Estimated by a model fitted to DFT

Within ML-predicted HSE, Ga on Se's site next to N on Se's site in 2H-WSe2 [P63/mmc] is found to have a pair binding energy (energy cost of separating the pair) for Fermi energy at the conduction band edge of -0.32 eV. S substituting for O paired with the Cr interstitial (S_O–Cr_i) in α-quartz SiO2 [P3_221] was studied in ML-predicted HSE, where its pair binding energy (energy cost of separating the pair) for S_O× + Cr_i• → (S_O-Cr_i)• equals 0.3 eV. Cd substituting for In paired with Sc substituting for In (Cd_In–Sc_In) in c-In2O3 was studied in ML-predicted HSE, where its pair binding energy (energy cost of separating the pair) for neutral defects equals 0.27 eV. Within ML-estimated HSE, La substituting for Ga paired with the Be interstitial (La_Ga–Be_i) in Ga1 N1 is found to have a pair binding energy (energy cost of separating the pair) for Fermi energy at the conduction band edge of 0.44 eV. Within surrogate HSE, Al substituting for Hf paired with Li substituting for Hf (Al_Hf–Li_Hf) in ferroelectric orthorhombic HfO2 is found to have a pair binding energy (energy cost of separating the pair) for neutral defects of 1.37 eV. Within estimated HSE, the Co interstitial paired with the Co interstitial (Co_i–Co_i) in rutile TiO2 is found to have a pair binding energy (energy cost of separating the pair) for Co_i• + Co_i•• → (Co_i-Co_i)••• of 0.14 eV. S on C's site next to interstitial O in C [Fd-3m] was studied in ML-estimated HSE, where its pair binding energy (energy cost of separating the pair) for neutral defects equals 4.39 eV. Cl on C's site next to Te on C's site in 4H-SiC [P63mc] was studied in ML-estimated HSE, where its pair binding energy (energy cost of separating the pair) for neutral defects equals 0.48 eV. B on In's site next to P on In's site in zinc-blende InP [F-43m] was studied in ML-HSE, where its pair binding energy (energy cost of separating the pair) for B_In× + P_In• → (B_In-P_In)• equals 0.12 eV. Within ML-estimated HSE, C substituting for As paired with the H interstitial (C_As–H_i) in As1 Ga1 is found to have a pair binding energy (energy cost of separating the pair) for neutral defects of 2.71 eV. P substituting for Zn paired with the Fe interstitial (P_Zn–Fe_i) in Te1 Zn1 was studied in ML-HSE, where its pair binding energy (energy cost of separating the pair) for P_Zn′ + Fe_i× → (P_Zn-Fe_i)′ equals 0.47 eV. Ni substituting for Al paired with Y substituting for Al (Ni_Al–Y_Al) in Al1 N1 was studied in surrogate HSE, where its pair binding energy (energy cost of separating the pair) for Ni_Al× + Y_Al× → (Ni_Al-Y_Al)× equals 0.16 eV.